Estimates from a network trained on simulations for known or invented materials (not calculations).

When La2MnRhO6 (C2/m) is calculated with ML-r2SCAN+U, the effective mass of a hole (m*_h) is 1.81 mₑ. We ran ML-r2SCAN+rVV10 on C16H16S2 (P2_1/c) and found that its effective mass of a hole (m*_h) is 5.4 mₑ. When Mn30BiSnO32 (P4/mmm) is calculated with ML-r2SCAN meta-GGA, the effective mass of a hole (m*_h) is 2.86 mₑ. We ran ML-r2SCAN meta-GGA on Zn2H6Pb2O9 (Aea2) and found that its effective mass of a hole (m*_h) is 3.6 mₑ. When MnFeSi2S6 (P-42m) is calculated with ML-r2SCAN+U, the effective mass of a hole (m*_h) is 8.8 mₑ. We ran ML-r2SCAN+rVV10 on Cs4I3F (Cmmm) and found that its effective mass of a hole (m*_h) is 3.6 mₑ. We ran ML-r2SCAN meta-GGA on CoIO3 (P2_13) and found that its effective mass of a hole (m*_h) is 8.7 mₑ. When Rb6MgS4 (C2/c) is calculated with ML-r2SCAN+rVV10, the effective mass of a hole (m*_h) is 7.7 mₑ.